Properties predicted by machine learning for real and hypothetical materials (not first-principles results).

formula	space group	theory	energy offset ΔE to the next same-spin valence band [eV]
MgMn₂Co₃Ge₃F₁₈	No. 15	ML-r2SCAN+U	0.01
Ag₂CoF₇	No. 15	ML-DFT-r2SCAN	0.01
MnFe₃Sn₂(AsO₄)₆	No. 146	ML-r2SCAN+U	0.09
Ra₃MnFe₂Ni₁₀O₂₄	No. 2	ML-r2SCAN+U	0.08
KVO(CO₄)	No. 19	ML-r2SCAN+U	0.00
PbBiFeO₅	No. 14	ML-r2SCAN+U	0.00
CaMn(PO₄)₂	No. 70	ML-r2SCAN+U	0.01
MoI₂Cl₂	No. 65	ML-r2SCAN+U+rVV10	0.11